Q: What does ML-r²SCAN give for Nb4IrCu (space group P4/mcc)?
A: The elastic constant (C33) is 324 GPa.

Q: What does ML-r²SCAN give for Bi2Hf4SN3 (space group P4mm, No. 99)?
A: The elastic constant (C33) is 67 GPa.